Estimates from a network trained on simulations (not simulated directly)

* triclinic TiNiRhO6 (P-1): ML-r2SCAN+U predicted bandgap energy 0.10 eV
* tetragonal Pt2B (I4/mcm), Pt vacancy migration, path: the easiest: ML-r2SCAN on a learned potential's paths E_m 1.34 eV
* AgAu2Sn2 (Immm): ML-r2SCAN predicted bandgap energy 0.00 eV
* orthorhombic perovskite YScO3(001) on a tetragonal ZnF2(100) substrate: ML-r2SCAN+rVV10 with HSE06 band edges valence-band offset (film minus the substrate) 1.81 eV
* Nb(110) coating on CaMoO4(001): ML-r2SCAN+rVV10 (remark: this method failed a lab check) work of interfacial separation per unit area 2.19 J/m²
* C2/m Pt3Si(10-1) on R-3c LaAlO3(01-12): ML-r2SCAN+rVV10 with HSE06 band edges (remark: this method failed a lab check) φ_Bn 2.83 eV
* orthorhombic Cd4SeS3 (Pmn21), Fe_Cd center: ML-r2SCAN+rVV10 with HSE06 band edges (remark: further charges may be stable) trap level E_t − E_v (0/+) 0.94 eV
* orthorhombic Ca2SnO4 (Cmce): ML-r2SCAN effective hole mass 3.00 m_0
* glassy Al20.6Y17Si2O60.4: ML-r2SCAN (remark: a learned potential made the glass) predicted E_g including tail states 4.27 eV
* tetragonal BeSiSb2 (I-42d): ML-r2SCAN ε(0) 12.4
* hexagonal La6Ta3Fe6B7 (P63/mmc), (21-30) facet: an ML model of the study of adsorption in HSE06+D4 (starting from r2SCAN's structures) HSE06-D4 adsorption energy of CO -3.12 eV
* junction between KTaxSb1−xO3 (x = 0.5) and CaZrxTi1−xO3 (x = 0.75) on a (001) LaScO3 substrate: an ML model of a dielectric-dependent hybrid+SOC (remark: this method failed a lab check) conduction-band offset (second layer minus the first layer) 0.37 eV
* BaLaAgSe2S (Cmcm), at 300 K: ML-r2SCAN+rVV10 lattice thermal conductivity κ_l in the absence of isotopic disorder 1.96 W/mK
* V2Si3Se22S6 (Pca21): ML-HSE06 ion-clamped dielectric constant 5.41
* Pm-3m YbPd(110) on P21/m Ta2Se3(10-1): ML-r2SCAN+rVV10 (remark: this method failed a lab check) interface separation energy 1.36 J/m²
* trigonal SrBi2O6 (P-31m), Bi_i center, in the growth environment that most promotes this defect: ML-r2SCAN with HSE06 band edges (remark: further charges may be stable) formation energy with the Fermi level at midgap 0.36 eV
* glassy Sr17.5Si14.5Mg10.7O57.3: ML-HSE06 (remark: a learned potential made the glass) predicted E_g including tail states 5.09 eV
* CuMg4O5 (Pcca): ML-DD-r2SCANH with spin-orbit coupling predicted bandgap energy 4.28 eV
* junction between LaScO3 and CaHfxSn1−xO3 (x = 0.25) on a (001) SrSnO3 substrate: an ML model of a dielectric-dependent hybrid+SOC (remark: this method failed a lab check) valence-band offset (first layer minus the second layer) 0.66 eV
* α-Cr, isolated In solute atom: ML-r2SCAN solution energy relative to the elemental solute 1.23 eV
* amorphous 69.9HfO$_2$–12.7Nb$_2$O$_5$–7.8Al$_2$O$_3$–9.6SiO$_2$ (mol%): ML-r2SCAN+rVV10 (remark: a learned potential made the glass) dens. 7.08 g/cm^3
* cubic SrTiO3(110) on a post-perovskite CaPtO3(110) substrate: ML-r2SCAN+rVV10 with HSE06 band edges valence-band offset (film minus the substrate) -1.08 eV
* KGd2Ag3Te5 (Cmcm): ML-r2SCAN+rVV10 ΔE_f -1.02 eV/atom
* monoclinic LaF5 (C2/c): ML-r2SCAN+rVV10 (remark: without LO-TO splitting) highest Γ-point phonon frequency 605 cm⁻¹
* tetragonal CdAs2 (I4122), V_As[0] center, As-rich limit: ML-r2SCAN+rVV10 E_form 1.91 eV
* monoclinic Lu2WO6(100) on an orthorhombic CaBr2(010) substrate: ML-r2SCAN+rVV10 with HSE06 band edges valence-band offset (film minus the substrate) -1.40 eV
* ZnAs3Te6 (R3m), (11-20) surface: an ML model of the study of adsorption in HSE06+D4 (starting from r2SCAN's structures) HSE06-D4 adsorption energy of OH 0.33 eV
* Cu3Au(111) coating on YF3(001): ML-r2SCAN+rVV10 (remark: this method failed a lab check) work of interfacial separation per unit area 0.59 J/m²
* SrTi4Ga (Cmcm), (100) surface: ML-r2SCAN E_surf 1.08 J/m²
* Rb6AlSb3 (P21/m), (10-1) surface: ML-r2SCAN+rVV10 ionisation energy 1.99 eV
* cubic LaPtSi (P213), (111) facet: ML-r2SCAN E_surf 1.26 J/m²
* crystalline TaN/a-HfSiO4 stack, with 2 interfacial O atoms per nm²: ML-r2SCAN (remark: a learned potential made the glass; this method failed a lab check) effective work function (EWF) 5.45 eV